Estimates, from a fitted model

# ML-estimated formation energy [eV/atom]; ML-estimated bulk modulus K [GPa]; ML-estimated highest zone-center phonon frequency [cm⁻¹]; ML-estimated thermal conductivity [W/(m K)]; ML-estimated melting point T_m [kelvins]
Co$_{0.96}$Mn$_{0.04}$As$_{2.92}$ -0.25 126 330 10.5 1300
HoS$_3$ -1.54 57 480 3.32 1400
C9Ga2Ru2Sc6 -0.55 170 880 12.7 2000
PdP -0.49 136 420 17.7 1200
NiH$_2$SeO$_5$ -1.04 54 2300 3.06 840
Lu2Zr -0.09 57 140 13.4 1700
In$_7$Nb$_2$ -0.07 82 190 10.3 1200
SnCu$_2$Ti (space group Fm$\bar{3}$m) -0.24 118 220 20.0 1300